tetragonal Mg4PdCu (No. 97) / ML-r²SCAN / shear modulus μ 26.1 GPa
orthorhombic Na3Zr3Se4S2 (No. 70) / ML-r²SCAN / shear modulus μ 37.6 GPa
monoclinic Fe3AgRh9 (No. 8) / ML-r²SCAN / shear modulus μ 99 GPa
Nb2Al21Fe7O47 (P21) / ML-r²SCAN / shear modulus μ 114 GPa
orthorhombic TmMn2O5 (No. 55) / ML-r²SCAN / shear modulus μ 94 GPa
Sr3AlC (Pm-3m) / ML-r²SCAN / shear modulus μ 23.3 GPa
rhombohedral Np2InTe (No. 166) / ML-r²SCAN / shear modulus μ 25.7 GPa
SrCa2LaLuMn2Nb2As2N6S (I4mm) / ML-r²SCAN / shear modulus μ 55 GPa
BaLiGa3Pd (Cmcm) / ML-r²SCAN+rVV10 / shear modulus μ 29.9 GPa
orthorhombic Co6CuGa5 (No. 71) / ML-r²SCAN / shear modulus μ 91 GPa
tetragonal ScZn2 (No. 140) / ML-r²SCAN / shear modulus μ 48.3 GPa
triclinic Ca2Ga22O33 (No. 1) / ML-r²SCAN+U / shear modulus μ 68 GPa